A fitted model's guesses:

We ran ML-r2SCAN+U shifted to the HSE06 gap on SnTe$_{2}$O$_{5}$ (Cmcm) and found that its onset of direct absorption at 1 per μm is 2.8 eV.
We ran ML-r2SCAN meta-GGA on Sc5Re3C8 (P4/mbm) and found that its interband ε2 (5 eV) is 9.
When tetragonal PrRu₂Ge₂ (I4/mmm) is calculated with ML-r2SCAN meta-GGA, the absorption of a small sphere in water (400 to 700 nm) is 16 μm²/μm³.
We ran ML-r2SCAN+rVV10 with HSE06 band edges on the cubic NaI(100)/rhombohedral LaAlO$_{3}$(01$\bar{1}$2) interface and found that its conduction offset (film less substrate) is -0.2 eV.
We ran ML-r2SCAN meta-GGA on YNi2B2 (P-3m1) and found that its vibrational free energy (50 K) is 60 meV/atom.
When Rb$_{2}$TaTe$_{3}$O$_{12}$ (R$\bar{3}$m) is calculated with ML-r2SCAN meta-GGA, the reflectance (dip in reflectance) is 4 %.
When LaCuCaSe$_{3}$ (P2$_{1}$/m) is calculated with ML-r2SCAN+rVV10, the predicted least direct gap is 0.9 eV.
We ran ML-r2SCAN meta-GGA on HfCu3 (I4/mmm) and found that its resistivity times mean free path is 11 ×10⁻¹⁶ Ω m².
When Ta$_{3}$Co (Cmme) is calculated with ML-r2SCAN meta-GGA, the reflectance (dip in reflectance) is 55 %.
When LiHf$_{3}$O$_{3}$N$_{3}$H$_{3}$Cl (R3m) is calculated with ML-HSE06 hybrid DFT, the reflectance below the gap is 0.11.
We ran ML-r2SCAN meta-GGA on Ba10La10Ge9C9 (Imm2) and found that its resistivity times mean free path along worst axis is 333 ×10⁻¹⁶ Ω m².
When BaAg$_{5}$Al$_{7}$ (Imm2) is calculated with ML-r2SCAN meta-GGA, the resistivity times mean free path is 19 ×10⁻¹⁶ Ω m².